ML estimates for materials that may not exist (not calculations)

Mo(110)–polar orthorhombic hafnia-structured ZrO2(210) interface / ML-r2SCAN+rVV10 with HSE06 band edges / barrier height Φ_Bn: 1.58 eV
Er/InGaAs2(001) / ML-r²SCAN / interface energy per unit area: -3.52 J m-2
orthorhombic N3Pd3In(1 1 0) surface (#40) / ML-r²SCAN / surface energy: 0.88 J m-2
triclinic SiW6Se9S5 (#1), H interstitial / ML-HSE (remark: further charges may be stable) / (0/+) level relative to the valence band maximum: 1.10 eV
a-Si20.4P8.6Zr2.9O68.1 / ML-r2SCAN+rVV10 (remark: a learned potential made the glass) / per-atom formation energy: -2.83 eV/atom
rhombohedral Mg3Mn5Te8 (#166) / ML-r2SCAN+U and HSE06 / static dielectric constant: 24.4
Pnnm NiSb2(110) on R3m BaTiO3(11-20) / ML-r2SCAN+rVV10 with HSE06 band edges (remark: this method failed a lab check) / barrier height Φ_Bn: 0.40 eV
monoclinic ThCu3Ag2Pd6F24 (#4) / ML-r²SCAN / static dielectric constant: 7.9
cubic Nb(100)/cubic InP(110) / ML-r2SCAN+rVV10 with HSE06 band edges (remark: this method failed a lab check) / barrier height Φ_Bn: 0.53 eV
monoclinic ZnAl4O7(1 0 0) surface (#15) / ML-r2SCAN+rVV10 / VBM depth below vacuum: 7.33 eV
orthorhombic Si13H21NaO4 (#54) / ML-r2SCAN+rVV10 / electron effective mass m*: 2.38 mₑ
a-Si20.3Ta12.2Sc2.4O45.5N19.5 / an ML model of a learned potential / density (d): 4.60 g/cm3
orthorhombic BiCoMn2O6 (#26) / ML-r2SCAN+U / bulk modulus: 155 GPa
ScPt2Al7 (I4/mmm) / ML-r²SCAN / bulk modulus: 120 GPa
monoclinic SrZnGe2O6 (#15) / ML-r²SCAN / shear modulus G: 46.5 GPa
tetragonal Mn3FeCo4As2(1 1 6) surface (#139) / ML-r²SCAN / work function: 4.31 eV